# Approximate values from a learned model (not simulated directly)

ML-r²SCAN+rVV10 with HSE06 band edges run on ZnAlPS (R3m), S antisite on the Al site (remark: further charges may be stable) finished: (-/0) defect level above the top of the valence band = 1.56 eV